To the reader: each result here is what a machine-learned model estimates the named functional would give, not a calculation or measurement. Some random noise has been added.

Going by ML-r2SCAN+rVV10, the relaxed adhesion energy (work per area to split the interface, minimized over which surface keeps the impurity) for a layer of Ru (0001) on a substrate of Nb2O5 (111) with a sheet density of 4.0e14 O atoms per cm² sandwiched between them (remark: this method failed a lab check: a work of adhesion's change between two substrates) should be 0.8 J/m².
For Hf on Be's site next to interstitial S in wurtzite BeO (P63mc), the ML-hybrid DFT (HSE06) complex binding energy (isolated defects minus complex) for neutral defects is about 5.4 eV.
[ML-hybrid DFT (HSE06)] The cluster binding energy (isolated neutral vacancy and dopants minus the neutral cluster) for a monovacancy with three Mg and one Be substituted in its first shell in diamond cubic Si (Fd-3m) is 5.7 eV.
Property: relaxed separation energy per unit area; system: a layer of Fe (110) on a substrate of CaO (001) with a sheet density of 1.2e15 F atoms per cm² sandwiched between them (remark: this method failed a lab check: a work of adhesion's change between two substrates); ML-r2SCAN+rVV10 value: about 0.50 J/m².
The binding energy (positive if they attract) (between neutral defects) that ML-hybrid DFT (HSE06) assigns to the selenium–vacancy complex (SeGe–VSi) in zinc-blende SiGe (#216, an ordered alloy) is about 2.6 eV.
The ML-DFT (r2SCAN) functional places the work of adhesion (energy per area to part the interface into relaxed surfaces, leaving the impurity where the energy is lower) for Cd (0001) bonded to B-terminated HfB2 (0001) with 3.9e14 B atoms per square centimetre in between (remark: not checked against measurements) at 0.64 J/m².
The ML-hybrid DFT (HSE06) E_bind for neutral defects (energy cost of separating the pair) for Mn_i-O_S in tungstenite (tungsten disulphide) (P6_3/mmc, #194) is 1.2 eV.
In the ML-r2SCAN+rVV10 description of Pd (001) in contact with β-silicon nitride-type Si3N4 (0001) across an interface containing an amount of S equivalent to 0.90 ML (remark: this method failed its lab check), the work of separation after relaxation is 1.19 J/m².
As for the Fe interstitial at the interface of SiGe (001) with an overlayer of NiGe (remark: an idealized interface), the segregation energy (dopant energy at the best interface site minus that inside the semiconductor) with ML-DFT (r2SCAN) comes out at -1.4 eV.
Turning to one Al atom in place of a host Si atom in the interfacial region of PdTe/Si (111) (remark: an idealized interface), the ML-DFT (r2SCAN) segregation energy (dopant energy at the best interface site minus that inside the semiconductor) amounts to -2.0 eV.
The interfacial dopant segregation energy for H at an interstitial site at the Si (110) face beneath a layer of Ti3Rh5 (relaxed from COD 1523696) (remark: an idealized interface), according to ML-DFT (r2SCAN), is about -1.4 eV.
ML-DFT (r2SCAN) predicts the interfacial work of separation (both surfaces relaxed, impurity retained by the one that binds it more strongly) for Ba (110) deposited over 11.5 atoms of C per square nanometre on Ta2C (01-11) (remark: not checked against measurements) to be 1.74 J/m².
The impurity-modified work of separation obtained with ML-DFT (r2SCAN) for the interface between RuAl (110) and polar orthorhombic hafnia-type HfO2 (210) containing F at a coverage of 1/4 ML (remark: not checked against measurements) is 1.0 J/m².
The ML-hybrid DFT (HSE06) result for the binding energy of the complex (neutral pair from neutral constituents, positive = bound) of Si on Ce's site next to interstitial Nb in ceria (CeO2) (Fm-3m) is 2.3 eV.
What does ML-r2SCAN+rVV10 give for the work of separation of Pb (001) on Ti2N (111) with 5.2 atoms/nm² of C trapped beneath the film (remark: this method has passed no lab check, and failed one on pairs that react)? about 1.2 J/m².
For the As_Si substitutional defect at the CrGe/Si (111) interface (remark: an idealized interface), the ML-DFT (r2SCAN) dopant segregation energy is about -0.9 eV.
